Properties predicted by machine learning for real and hypothetical materials.

We ran ML-r²SCAN on V3Rh4PdAgGa3 (P21) and found that its formation energy from the elements is -0.5 eV per atom.

We ran ML-r2SCAN+rVV10 on PdBa4SCl2 (P4/mmm) and found that its formation energy from the elements is -1.9 eV per atom.